ML estimates (not first-principles results).

When CO2Sc3 (C2/c, #15) is calculated with ML-HSE06, the predicted band gap is 0.0 eV.
We ran ML-HSE06 on TeAuSe4 (P21/c) and found that its predicted band gap is 0.0 eV.
When KNaHfS3 (C2/m) is calculated with ML-HSE06, the predicted band gap is 3.0 eV.
We ran ML-HSE06 on AlMgS4Ti (Imma, #74) and found that its predicted band gap is 1.6 eV.
We ran ML-HSE06 on Br3Ca6PSb2 (C2/m, #12) and found that its predicted band gap is 1.8 eV.
We ran ML-HSE06 on Sr2KO2F (R-3m) and found that its predicted band gap is 4.8 eV.
We ran ML-HSE06 on Ca2Cl24H6NaPo3 (P213, #198) and found that its predicted band gap is 2.0 eV.
When O4PbSr3 (R3m, #160) is calculated with ML-HSE06, the predicted band gap is 2.9 eV.
When Lu2PSe (R-3m, #166) is calculated with ML-HSE06, the predicted band gap is 0.0 eV.
When CoNi6Zn (P-1, #2) is calculated with ML-HSE06, the predicted band gap is 0.0 eV.
We ran ML-HSE06 on AgAsO2 (I-42d) and found that its predicted band gap is 3.2 eV.
We ran ML-G0W0 with spin-orbit coupling on AuRbS3 (C2/c, #15) and found that its predicted band gap is 3.3 eV.
We ran ML-HSE06+D3 on LuPbRh6Se15Sr3 (P21/c, #14) and found that its predicted band gap is 0.0 eV.
When GaNa3O14V4 (P1, #1) is calculated with ML-HSE06, the predicted band gap is 3.7 eV.
When Cs9Er3STe10Th (C2/m, #12) is calculated with ML-DD-r2SCANH with spin-orbit coupling (remark: 4f levels left out), the predicted band gap is 2.8 eV.
When Cl7Tl3V (Cm, #8) is calculated with ML-HSE06, the predicted band gap is 1.1 eV.
When CaCd3InLiO6 (C2, #5) is calculated with ML-HSE06, the predicted band gap is 2.5 eV.
When ordered AuGaSe1.5S0.5 (C2, #5) is calculated with ML-HSEsol, the predicted band gap is 2.1 eV.
We ran ML-HSE06 on BaCuSe4Sn2 (Cmcm, #63) and found that its predicted band gap is 0.0 eV.
When Na3Li2Mg3Cd2P5 (P-1) is calculated with ML-HSE06, the predicted band gap is 2.0 eV.
When Al2Cr2Se5 (P63/mmc) is calculated with ML-HSE06, the predicted band gap is 0.1 eV.
We ran ML-HSE06 on C9H13N5O5 (P21) and found that its predicted band gap is 4.4 eV.
We ran ML-HSEsol on Ca3In2Se6 (R3, #146) and found that its predicted band gap is 2.4 eV.
When ordered In2Te0.5S2.5 (Imma, #74) is calculated with ML-HSE06, the predicted band gap is 0.8 eV.